Learned estimates of DFT results for possibly hypothetical materials (not calculations)

Calculations on C19H17NO3 [P-1] with ML-r2SCAN+U (remark: without LO-TO splitting) yield a highest-frequency Γ mode without LO–TO splitting of 3139 cm-1.
With ML-r2SCAN, we obtain for Na6CaBi2Ga2HgO12 [P2] an E_f of -1.7 eV/atom.
Calculations on YGa2 on Ga2AsSb(001) with ML-r2SCAN yield a γ_int of 0.3 J/m².
With ML-r2SCAN, we obtain for Ta3Re10Si3As2Ru2 [Fm-3m] an incompressibility of 298 GPa.
With ML-r2SCAN+rVV10 with HSE06 band edges, we obtain for the HgIn (10-14) (R-3m)/Rb2Se3 (010) (Cmc21) interface (remark: this method failed a lab check) an n-SBH of 0.3 eV.
Calculations on BaB2O4 (11-20) (R3c)/Cu2ZnSnS4 (100) (I-4) with ML-r2SCAN+rVV10 (remark: this method failed a lab check) yield a work of interfacial separation of 0.6 J/m².
With ML-r2SCAN, we obtain for La3Pt [P-4m2] an average linear thermal expansion coefficient at 300 K of 10 ppm/°C.
Calculations on Y3Zn4Ge4 [P3m1] with ML-r2SCAN yield an incompressibility of 82 GPa.